a film of dysprosium on zinc oxide (10-10) was studied in ML-r2SCAN with HSE06 band edges (remark: this method failed a lab check; 4f levels left out), where its E_c − E_F at the interface equals -0.15 eV.
a film of yttrium diboride on N-terminated diamond(110) was studied in ML-r2SCAN with HSE06 band edges (remark: this method failed a lab check), where its E_c − E_F at the interface equals 2.56 eV.
Within ML-r2SCAN with HSE06 band edges, a film of ZrPd3 on aluminum antimonide (001) (remark: this method failed a lab check) is found to have an E_c − E_F at the interface of 1.00 eV.
Within ML-r2SCAN with HSE06 band edges, a film of Zr3Ir on silicon(001), with interfacial Li (remark: this method failed a lab check) is found to have an E_c − E_F at the interface of 0.25 eV.